Surrogate-model predictions for materials that may not exist (not first-principles results).

Q: What does ML-r²SCAN+rVV10 give for BiSb₂Zn [No. 194]?
A: The E_form is 0.08 eV atom⁻¹.

Q: What does ML-r²SCAN+U give for Ca₂Co₄Nd₂O₁₁ [No. 10]?
A: The E_form is -2.33 eV atom⁻¹.

Task: estimate the ML-r²SCAN result for InMg₂O₁₂Si₂Y₃ [No. 142].
Answer: E_form -3.25 eV atom⁻¹

Task: estimate the ML-r²SCAN+rVV10 result for CuLiS₃Si [No. 136].
Answer: E_form -0.84 eV atom⁻¹

Task: estimate the ML-PBEsol result for CaIrMoO₅ [No. 8].
Answer: E_form -1.88 eV atom⁻¹

Q: What does ML-r²SCAN+rVV10 give for Nd2YIn3O9 [P63cm]?
A: The E_form is -2.86 eV atom⁻¹.

Q: What does ML-r²SCAN+rVV10 give for As₃Ni₃Pt [No. 11]?
A: The E_form is -0.28 eV atom⁻¹.

Task: estimate the ML-r²SCAN+rVV10 result for AsBa₃P₉Sn₃ [No. 12].
Answer: E_form -0.58 eV atom⁻¹

Q: What does ML-r²SCAN give for PTaTi [No. 62]?
A: The E_form is -1.07 eV atom⁻¹.

Q: What does ML-r²SCAN+U give for Co₃F₁₂Sn₂Zn [No. 14]?
A: The E_form is -2.38 eV atom⁻¹.

Q: What does ML-r²SCAN give for C₂Sn₂VY₃ [No. 156]?
A: The E_form is -0.61 eV atom⁻¹.

Task: estimate the ML-r²SCAN result for NaO₁₂P₃Th₂ [No. 15].
Answer: E_form -3.12 eV atom⁻¹

Q: What does ML-r²SCAN give for FeMo₂S₁₀Y₃ [No. 65]?
A: The E_form is -1.43 eV atom⁻¹.

Task: estimate the ML-r²SCAN result for Ca₃Pt₄Y₃ [No. 38].
Answer: E_form -1.02 eV atom⁻¹

Q: What does ML-r²SCAN give for Ba₃Ga₃Pt [No. 44]?
A: The E_form is -0.60 eV atom⁻¹.

Task: estimate the ML-r²SCAN result for Hf₄Nb₂O₁₃ [No. 2].
Answer: E_form -3.47 eV atom⁻¹

Task: estimate the ML-r²SCAN+rVV10 result for YTeCl [Pmmn].
Answer: E_form -2.12 eV atom⁻¹

Task: estimate the ML-r²SCAN result for Ti4Pd2Sn5 [P2/m].
Answer: E_form -0.37 eV atom⁻¹

Task: estimate the ML-r²SCAN result for As₂Rh₄Zn [No. 136].
Answer: E_form -0.37 eV atom⁻¹

Task: estimate the ML-r²SCAN result for Sr2Ti9AgPd3Ru2 [Pm].
Answer: E_form -0.33 eV atom⁻¹

Q: What does ML-r²SCAN+rVV10 give for As₂AuCs₄Cu [No. 6]?
A: The E_form is -0.51 eV atom⁻¹.

Q: What does ML-r²SCAN+U give for Y2MgMn2BiPdO11 [P21/c]?
A: The E_form is -2.36 eV atom⁻¹.

Task: estimate the ML-r²SCAN+U result for As₄F₇H₃Mn₉O₂₂ [No. 1].
Answer: E_form -2.05 eV atom⁻¹

Task: estimate the ML-r²SCANh result for B₂MgO₅Sr [No. 61].
Answer: E_form -2.97 eV atom⁻¹